Estimates for ideal, clean interfaces

We ran estimated r2SCAN+rVV10 on the interface between Cr(110) and AlN(11−20) (remark: this method failed its lab check) and found that its work of separation is 2.6 J/m².

When the interface between Rh(111) and Ti-terminated Ti2SC(0001) is calculated with estimated r2SCAN+rVV10 (remark: this method has passed no lab check, and failed one on pairs that react), the work of separation is 5.84 J/m².

We ran estimated r2SCAN+rVV10 on a film of V5Si3(100) [I4/mcm] on Os(10-11) [P63/mmc] and found that its work of separation is 5.93 J/m².

We ran estimated r2SCAN+rVV10 on a film of TiO(001) [C2/m] on Pd(111) [Fm-3m] and found that its work of separation is 3.4 J/m².

When a film of TiSb2(112) [I4/mcm] on TiSe2(0001) [P-3m1] is calculated with estimated r2SCAN+rVV10, the work of separation is 0.56 J/m².

When a film of SrPd5(10-10) [P6/mmm] on CuAu(110) [P4/mmm] is calculated with estimated r2SCAN+rVV10, the work of separation is 2.92 J/m².

We ran estimated r2SCAN+rVV10 on a film of TbTe(100) [Fm-3m] on LaSn3(100) [Pm-3m] and found that its work of separation is 0.94 J/m².

We ran estimated r2SCAN+rVV10 on a film of MnAl(001) [P4/mmm] on Zr9S2(001) [I41/amd] and found that its work of separation is 3.68 J/m².

When a film of CdTe(110) [F-43m] on BAsO4(100) [I-4] is calculated with estimated r2SCAN+rVV10, the work of separation is 0.4 J/m².

When a film of Cu(110) [Fm-3m] on YNiSb(100) [F-43m] is calculated with estimated r2SCAN+rVV10 (remark: this method failed a lab check: work of separation), the work of separation is 2.44 J/m².

We ran estimated r2SCAN+rVV10 on a film of Cr2AlC(0001) [P63/mmc] on Pd2Ge(11-21) [P-62m] and found that its work of separation is 4 J/m².

We ran estimated r2SCAN+rVV10 on a film of W(100) [Pm-3n] on GdAlO3(100) [Pnma] (remark: this method failed a lab check: work of separation) and found that its work of separation is 2.32 J/m².

When a film of YGe3(010) [Cmcm] on InAs(100) [F-43m] is calculated with estimated r2SCAN+rVV10 (remark: this method failed a lab check: work of separation), the work of separation is 1.92 J/m².

When P213 PtAl(100) on P4/nmm Ta2Se(001) is calculated with estimated r2SCAN+rVV10, the work of separation is 0.96 J/m².

When Immm RbO(001) on R-3c PrAlO3(11-20) is calculated with estimated r2SCAN+rVV10, the work of separation is 0.24 J/m².

When Ag(111) on MgWO4(−111) (wolframite structure) is calculated with estimated r2SCAN+rVV10 (remark: this method failed a lab check: a work of adhesion's change between two substrates), the work of separation is 0.52 J/m².